Surrogate-model predictions

crystal, space group, case, method, result
TiSi2, Fddd, "vacancy-mediated iron diffusion, C54, on Si's site, paired with a vacancy of Si", ML-predicted r2SCAN, rate-limiting migration barrier 1.19 eV
Si2N2O, -, "+2 state of interstitial Mn, orthorhombic", ML-r2SCAN, kinetic barrier to long-range diffusion 0.42 eV
TiN, -, "Na_N with a neighbouring V_N, rock-salt", ML-predicted r2SCAN, diffusion barrier 3.52 eV
In2O3, Ia-3, "N(i) in the +1 charge state, bixbyite", ML-estimated r2SCAN, energy barrier for diffusion (excluding formation) 1.75 eV
Si3N4, P63/m, "N-site C with an adjacent N vacancy in charge state +2, β-phase", estimated HSE06, diffusion barrier 4.04 eV
ZnS, F-43m, "F migration by the interstitial mechanism, zinc-blende, charge -1", ML-r2SCAN, migration barrier 1.2 eV
3C-SiC, -, interstitial Lu atoms in charge state +3, ML-predicted HSE06, hopping barrier for long-range diffusion 2.33 eV
Y2O3, -, "Se_O-V_O pair in the 0 charge state, bixbyite", surrogate HSE06, energy barrier for diffusion (excluding formation) 2.97 eV
WSe2, P63/mmc, "In interstitial carrying total charge +1, bulk 2H", ML-predicted r2SCAN, migration enthalpy 1.52 eV
ZrSiO4, -, "interstitial Br carrying total charge +1, zircon-type", ML-r2SCAN, migration enthalpy 0.32 eV
ZrO2, P21/c, "Si atom at an interstitial site with charge +2, monoclinic", ML-estimated r2SCAN, hopping barrier for long-range diffusion 2.64 eV
rhombohedral LiTaO3, -, S(i)^-2, surrogate HSE06, diffusion barrier 1.21 eV
GaP, -, "Ca interstitial carrying total charge +2, zinc-blende", ML-estimated r2SCAN, migration energy 1.4 eV
YF3, Pnma, "W(i), q = 0, orthorhombic", ML-predicted r2SCAN, energy barrier for diffusion (excluding formation) 1.07 eV
CaF2, -, "diffusing Ta interstitials, q = +3, fluorite-type", surrogate r2SCAN, rate-limiting migration barrier 2.38 eV
GaAs, F-43m, "C_As + V_As complex carrying total charge +2, zinc-blende", ML-estimated HSE06, migration barrier 2.35 eV
SiGe, -, "interstitial S atom in charge state +1, ordered zinc-blende", surrogate r2SCAN, diffusion barrier 1.43 eV
monoclinic HfO2, -, Si(O) diffusing via V(O) [+2], estimated r2SCAN, migration barrier 2.64 eV
Al2O3, -, "Cr interstitial in the 0 charge state, corundum", estimated r2SCAN, migration energy 2.9 eV
BeO, -, "vacancy-assisted Zr on Be sites (with V_Be) [0], wurtzite", estimated r2SCAN, long-range migration barrier 2.5 eV
GeO2, P42/mnm, "0 state of interstitial Mn, rutile", ML-predicted HSE06, hopping barrier for long-range diffusion 0.38 eV
Sc2O3, Ia-3, "C(O) diffusing via V(O), q = +2, bixbyite", ML-r2SCAN, migration energy 2.14 eV
silicon, -, "Pd_Si–V_Si pair, q = 0", estimated r2SCAN, activation energy for migration 1.26 eV
AlAs, F-43m, "diffusing Si interstitials in charge state -1, zinc-blende", surrogate HSE06, migration barrier 1.01 eV